Surrogate-model predictions

Pt2Si(101)/Y2Si2O7(110) | surrogate r²SCAN+rVV10 (remark: this method failed a lab check: work of separation) | work of separation 0.9 J/m²
CuTe(001)/RbLuSe2(10-14) | surrogate r²SCAN+rVV10 (remark: this method failed a lab check: work of separation) | work of separation 0.36 J/m²
TiO2(100) [P42/mnm]/LaP(100) | surrogate r²SCAN+rVV10 | work of separation 0.61 J/m²
film of Sn(100) on CaSnO3(001) (orthorhombic perovskite type) | surrogate r²SCAN+rVV10 (remark: this method failed a lab check: a work of adhesion's change between two substrates) | work of separation 1.01 J/m²
Ru(0001)/SrHBr(001) | surrogate r²SCAN+rVV10 (remark: this method failed a lab check: work of separation) | work of separation 0.56 J/m²
NdCd(100)/Zr(0001) | surrogate r²SCAN+rVV10 | work of separation 2.72 J/m²
AcOBr(001)/K2PtCl6(100) | surrogate r²SCAN+rVV10 | work of separation 0.22 J/m²
LaZn(100)/RbHoS2(11-20) | surrogate r²SCAN+rVV10 (remark: this method failed a lab check: work of separation) | work of separation 1.24 J/m²